Approximate values from a learned model for materials that may not exist (not simulated directly).

Task: estimate the ML-HSE06 result for a F dopant on an O site in AgB2O4 (I-42d) (remark: further charges may be stable).
Answer: charge-state transition level (+1/0) referenced to the VBM 1.69 eV

Task: estimate the ML-r²SCAN result for TlRh3O6(110) surface (Cmmm).
Answer: surface energy γ 1.18 J/m2

Task: estimate the ML-r2SCAN+rVV10 result for a dilute solid solution of magnesium in P (P63/mmc).
Answer: solution energy referenced to the solute's elemental chemical potential -0.16 eV

Q: What does ML-GW (G0W0 from r2SCAN) give for CuNiBi2Sb2O10 (Pbca)?
A: The estimated bandgap energy is 2.35 eV.

Task: estimate the ML-r²SCAN result for Na3Al7Zn5Sn2 (Pm).
Answer: Drude plasma energy ħΩ_p 4.12 eV

Q: What does ML-r²SCAN give for Ga2Bi4Te4Se5 (C2)?
A: The r2SCAN high-frequency relative permittivity is 14.0.

Q: What does ML-r2SCAN with HSE06 band edges give for HfNi2Ga on SiGe(110) (remark: this method failed a lab check)?
A: The φBn is 0.60 eV.

Q: What does ML-r2SCAN+rVV10 give for Ti0.78Al0.22O1.89 glass (remark: a learned potential made the glass)?
A: The density (d) is 3.79 g cm⁻³.

Task: estimate the ML-r2SCAN and r2SCAN+rVV10 result for SrMg2SbAs (I-42d).
Answer: clamped-ion dielectric permittivity ε(∞) 8.3

Task: estimate the ML-r²SCAN result for Na3TlO2 (Pnma).
Answer: clamped-ion dielectric permittivity ε(∞) 4.34

Q: What does ML-r2SCAN+rVV10 give for a Co2FeAl(110)/Co2MnAl(110) junction (remark: this method failed a lab check)?
A: The work of separation per unit area is 5.37 J/m2.

Task: estimate the ML-HSE06 + spin-orbit coupling result for the junction between AlAs0.125Sb0.875 and Al0.6875Ga0.3125As0.8125Sb0.1875, coherently strained to (001)-oriented In0.5625Ga0.4375As (remark: this method failed a lab check).
Answer: valence band offset Ev(first layer) − Ev(second layer) 0.40 eV